Surrogate-model predictions

We ran ML-predicted r²SCAN+rVV10 on NiAl (110) on a Ti-terminated Ti3SiC2 (0001) substrate (remark: this method has passed no lab check, and failed one on pairs that react) and found that its W_sep is 4.09 J/m².

When a La2O2S (01-11)/RbTbSe2 (10-11) stack is calculated with ML-predicted r²SCAN+rVV10, the W_sep is 0.75 J/m².

When a Pt5Se4 (001)/Ba2ZnAs2 (010) stack is calculated with ML-predicted r²SCAN+rVV10 (remark: this method failed a lab check: work of separation), the W_sep is 0.99 J/m².

We ran ML-predicted r²SCAN+rVV10 on a monoclinic MoO2 (010)/cubic HfO2 (111) stack (remark: this method failed a lab check: work of separation) and found that its W_sep is 1.55 J/m².